1. tetragonal Tl2KRbCl8 in #82: ML-r²SCAN+rVV10 conduction-band density-of-states effective mass 0.67 m₀
2. hexagonal Au3Gd in #194: ML-r²SCAN maximum plasma energy ħω_p 5.10 eV